# Neural-network predictions

When a Mg-on-Cd antisite in ordered Mg₀.₅Cd₀.₅S (space group I4̄2d) is calculated with ML-r²SCAN with HSE06 band edges (remark: further charges may be stable), the E(0/+1) - E_VBM is 0.04 eV. When Mo substituting for vanadium in calcium metavanadate (CaV₂O₆) (space group C2/m) is calculated with ML-DD-RSH-CAM (remark: further charges may be stable), the E(0/+1) - E_VBM is 4.01 eV. When F substituting for Te in Ba₂OTe (space group P4/nmm) is calculated with ML-DFT-HSE06 (remark: further charges may be stable), the E(0/+1) - E_VBM is 2.49 eV. When Ti substituting for Sb in Ba₃SbN (space group P6₃/mmc) is calculated with ML-r²SCAN+rVV10 with HSE06 band edges (remark: further charges may be stable), the E(0/+1) - E_VBM is 0.69 eV. We ran ML-r²SCAN with HSE06 band edges on H at an interstitial site in zinc oxysulfate (Zn₃O(SO₄)₂) (space group P2₁/m) (remark: further charges may be stable) and found that its E(0/+1) - E_VBM is 4.25 eV. When a N-on-W antisite in lanthanum tungsten nitride (LaWN₃) (space group C2/c) is calculated with ML-DD-RSH-CAM (remark: further charges may be stable), the E(0/+1) - E_VBM is 1.84 eV. We ran ML-r²SCAN with HSE06 band edges on S substituting for F in cesium silver fluoride (CsAgF₅) (space group Immm) (remark: further charges may be stable) and found that its E(0/+1) - E_VBM is 1.07 eV. When Pt substituting for Zn in zinc beryllium selenide (ZnBe₂Se₃) (space group Cc) is calculated with ML-r²SCAN with HSE06 band edges (remark: further charges may be stable), the E(0/+1) - E_VBM is 0.63 eV. When Br on Se's site in TeSe (space group P1) is calculated with ML-DFT-HSE06 (remark: further charges may be stable), the E(0/+1) - E_VBM is 0.80 eV. We ran ML-r²SCAN with HSE06 band edges on N vacancy in Li2MgHf2N4 (space group R-3m) (remark: further charges may be stable) and found that its E(0/+1) - E_VBM is 2.53 eV. We ran ML-r²SCAN+rVV10 with HSE06 band edges on Ca substituting for Nb in half-Heusler NbIrSn (remark: further charges may be stable) and found that its E(0/+1) - E_VBM is 0.01 eV. We ran ML-r²SCAN with HSE06 band edges on In substituting for Mg in magnesium carbonate (MgCO₃) (space group R3̄c) (remark: further charges may be stable) and found that its E(0/+1) - E_VBM is 5.36 eV.